Formula  Space group  Theory  Remark  Result
LiMo2NdO8  I-4  ML-r²SCAN  -  K_0 84 GPa
4H-SiC–Y0.9Nd0.1Te1.5 interface  -  ML-r2SCAN with hybrid band edges  a learned potential made the glass; this method failed a lab check; 4f levels left out  electron barrier height 0.13 eV